Estimated by a model fitted to DFT

ML-r2SCAN predicts that mobile interstitial Sn with charge +4 in garnet Y3Al5O12 has a migration enthalpy of 1.64 eV. surrogate HSE06 predicts that Sc substituting for Al beside Ba in place of one Al atom in w-AlN has a stabilization energy of the pair in Ba_Al(0) + Sc_Al(0) → Ba_Al–Sc_Al(0) of 0.13 eV. ML-HSE06 gives Ag(i) with charge 0 in monoclinic HfO2 a migration barrier of 2.1 eV. ML-predicted HSE06 gives a single Ge atom replacing Zn paired with S on the O sublattice at nearest-neighbour distance in wurtzite ZnO a binding energy for Ge_Zn(+1) + S_O(0) → Ge_Zn–S_O(+1) of 0.02 eV.